Within ML-r2SCAN+rVV10, Rb2PbCl4 (P4/mmm, #123) is found to have a formation energy from the elements of -1.93 eV atom⁻¹.
Within ML-r2SCAN with HSE06 band edges, a film of TiPdGe on Ge(111) (remark: this method failed a lab check) is found to have an electron injection barrier of 0.56 eV.
a Ca3CuI5(11-22) slab (P-3m1, #164) was studied in ML-r2SCAN+rVV10, where its ionization potential equals 4.72 eV.
Within ML-DFT-r2SCAN, a Ba3NiIrO6(010) slab (C2/c, #15) (from the bulk band edges) is found to have an ionization potential of 2.12 eV.
Within ML-DFT-r2SCAN, a-Ta0.73Ge0.15Zr0.12O1.995N0.247 (remark: a learned potential made the glass) is found to have a zero-frequency dielectric constant of 18.5.
Within ML-DFT-HSE06, SrCuMn2O5 (Pbcn, #60) is found to have an ε∞ of 4.96.
a-Si9Ge12As11Te68 was studied in ML-r2SCAN+D3 (remark: a learned potential made the glass), where its energy of formation (E_form) equals 0.07 eV atom⁻¹.
Within ML-r2SCAN with hybrid band edges, a Si0.6Lu0.4O1.8/1L WSe2 stack (remark: a learned potential made the glass; this method failed a lab check) is found to have a conduction band offset Ec(Si0.6Lu0.4O1.8) − Ec(WSe2) of 1.92 eV.